| compound | space group | case | theory | result |
|---|---|---|---|---|
| Al₂Si₄O₁₁ | P1̄, triclinic | temperature: 300 | ML-r2SCAN+D4 | lattice contribution to the thermal conductivity at 300 K (directional average, single isotope per element, r2SCAN + BTE) 8.3 W/(m·K) |
| RbPuTlO2F4 | C2/m | at 300 K | ML-r2SCAN+U | phonon thermal conductivity of the isotopically pure crystal 0.76 W/(m·K) |
| Be3Mn4Mo3O12S | C2/c | at 300 K | ML-r2SCAN+U | phonon thermal conductivity of the isotopically pure crystal 8.9 W/(m·K) |
| lithium zirconium nitride Li₁₇Zr₉N₁₇ | R3m, rhombohedral | 300 K | ML-r²SCAN | phonon thermal conductivity of the isotopically pure crystal 7.3 W/(m·K) |